ML-r2SCAN+rVV10 gives W (110) on top of tungsten carbide-type TaN (10−10) (remark: this method failed a lab check) a work of interfacial separation per unit area of 3.68 J/m².
ML-r2SCAN+rVV10 predicts that Pd(001) on K-ended KMgF3(001) (cubic perovskite structure) (remark: this method failed a lab check) has a work of interfacial separation per unit area of 0.43 J/m².
ML-r2SCAN+rVV10 predicts that Tl (0001) on top of Mo2C (101) (remark: this method failed a lab check) has a work of interfacial separation per unit area of 1.90 J/m².
ML-r2SCAN+rVV10 predicts that Pd (001) on top of N-terminated Ta2N (0001) (remark: this method failed a lab check) has a work of interfacial separation per unit area of 2.44 J/m².
ML-r2SCAN+rVV10 gives CoAl (110) on top of NaTaO3 (120) (remark: this method failed a lab check) a work of interfacial separation per unit area of 0.98 J/m².
ML-r2SCAN+rVV10 gives Fe(110) on TiSi(210) (FeB structure) (remark: this method failed a lab check) a work of interfacial separation per unit area of 3.79 J/m².
ML-r2SCAN+rVV10 gives Ru(0001) on Ti-ended Ti3AlC2(0001) (312 MAX structure) (remark: this method failed a lab check) a work of interfacial separation per unit area of 5.64 J/m².
ML-r2SCAN+rVV10 predicts that Cu3Au (111) on top of Y2Si2O7 (110) (remark: this method failed a lab check) has a work of interfacial separation per unit area of 0.85 J/m².
ML-r2SCAN+rVV10 gives Zn(0001) on Pt2Si(112) (ThH2 structure) (remark: this method failed a lab check) a work of interfacial separation per unit area of 2.08 J/m².
ML-r2SCAN+rVV10 predicts that Ga (010) on top of RuB2 (210) (remark: this method failed a lab check) has a work of interfacial separation per unit area of 2.52 J/m².
ML-r2SCAN+rVV10 predicts that Ca (111) on top of CoSi2 (110) (remark: this method failed a lab check) has a work of interfacial separation per unit area of 2.66 J/m².
ML-r2SCAN+rVV10 predicts that Li (110) on top of SnO2 (100) (remark: this method failed a lab check) has a work of interfacial separation per unit area of 3.19 J/m².
ML-r2SCAN+rVV10 predicts that Sb (0001) on top of PtSi (210) (remark: this method failed a lab check) has a work of interfacial separation per unit area of 0.99 J/m².
ML-r2SCAN+rVV10 gives Ir (111) on top of RuSi (110) (remark: this method failed a lab check) a work of interfacial separation per unit area of 4.57 J/m².
ML-r2SCAN+rVV10 predicts that AgMg(110) on WSi2(110) (molybdenum disilicide structure) (remark: this method failed a lab check) has a work of interfacial separation per unit area of 2.27 J/m².
ML-r2SCAN+rVV10 predicts that Ta (110) on top of MgCO3 (10−14) (remark: this method failed a lab check) has a work of interfacial separation per unit area of 0.81 J/m².
ML-r2SCAN+rVV10 predicts that V (110) on top of NaTaO3 (001) (remark: this method failed a lab check) has a work of interfacial separation per unit area of 2.56 J/m².
ML-r2SCAN+rVV10 predicts that Cr (110) on top of WSi2 (001) (remark: this method failed a lab check) has a work of interfacial separation per unit area of 4.22 J/m².
ML-r2SCAN+rVV10 predicts that Co (0001) on top of Ta2O5 (110) (remark: this method failed a lab check) has a work of interfacial separation per unit area of 1.30 J/m².
ML-r2SCAN+rVV10 gives Cu (111) on top of Hf-terminated HfB2 (0001) (remark: this method failed a lab check) a work of interfacial separation per unit area of 4.29 J/m².
ML-r2SCAN+rVV10 gives K (110) on top of LaOBr (001) (remark: this method failed a lab check) a work of interfacial separation per unit area of 0.19 J/m².
ML-r2SCAN+rVV10 predicts that Cu(111) on LaInO3(010) (orthorhombic perovskite structure) (remark: this method failed a lab check) has a work of interfacial separation per unit area of 2.00 J/m².
ML-r2SCAN+rVV10 predicts that Ni (111) on top of SnO (001) (remark: this method failed a lab check) has a work of interfacial separation per unit area of 1.75 J/m².
ML-r2SCAN+rVV10 gives Bi (0001) on top of B-terminated Ta2B (001) (remark: this method failed a lab check) a work of interfacial separation per unit area of 1.30 J/m².